Calculated results with some random noise added

Within approximate HSE06 hybrid DFT, F on O's site next to Zr on Si's site in alpha-quartz SiO2 (space group P3221) (remark: the host may rearrange around F_O(0)) is found to have a binding energy (neutral pair from neutral constituents, positive if bound) of 0.84 eV.
An oxygen self-interstitial adjacent to fluorine on the oxygen site in β-gallium oxide (space group C2/m, #12) was studied in approximate HSE06 hybrid DFT (remark: F_O–O_i(0) has rearranged away from the named sites), where its binding energy (neutral pair from neutral constituents, positive if bound) equals 1.88 eV.